Surrogate-model predictions

formula & space group & case & theory & remark & result \\
\hline
wurtzite gallium nitride & - & (Be$_\text{i}$–Li$_\text{i}$) defect complex & ML-predicted HSE06 & shallow levels aren't counted & transition level (3+/+) above E$_{v}$ 2.88 eV \\
β-silicon nitride & P6$_{3}$/m, No. 176 & (Be$_\text{Si}$–La$_\text{Si}$) defect complex & ML-predicted HSE06 & shallow levels aren't counted & double acceptor level (-/2-) above E$_{v}$ 2.06 eV \\